ML estimates for materials that may not exist (not simulated directly)

Zr3HfCN3 (space group Pm-3m) was studied in ML-r2SCAN meta-GGA, where its reflectance (dip in reflectance) equals 9.3 %. Sc2Al15BiB2Ru8 (space group P4/mmm) was studied in ML-r2SCAN meta-GGA, where its reflectance (dip in reflectance) equals 42.4 %. Within ML-r2SCAN meta-GGA, YTi4Ni2 (space group Cmmm) is found to have a reflectance (dip in reflectance) of 49.2 %. SnScZr3Sb3 (space group P4mm) was studied in ML-r2SCAN meta-GGA, where its reflectance (dip in reflectance) equals 44.7 %. Zn2CuIn (space group P4/mmm) was studied in ML-r2SCAN meta-GGA, where its reflectance (dip in reflectance) equals 76.5 %. MgYBaGe (space group P3112) was studied in ML-r2SCAN meta-GGA, where its reflectance (dip in reflectance) equals 41.7 %. Sc3Sr4 (space group I41) was studied in ML-r2SCAN+rVV10, where its reflectance (dip in reflectance) equals 46.9 %. Within ML-r2SCAN meta-GGA, Cr3Mn (space group Immm) is found to have a reflectance (dip in reflectance) of 42.4 %. Within ML-r2SCAN meta-GGA, In9Np3Ge2 (space group Immm) is found to have a reflectance (dip in reflectance) of 59.9 %. Within ML-r2SCAN meta-GGA, Zn2Au2Al2Ca (space group R-3m) is found to have a reflectance (dip in reflectance) of 42.5 %. Hf2Ni3Au (space group P4mm) was studied in ML-r2SCAN meta-GGA, where its reflectance (dip in reflectance) equals 38.0 %. CuPd2Sb (space group P6/mmm) was studied in ML-r2SCAN meta-GGA, where its reflectance (dip in reflectance) equals 43.3 %.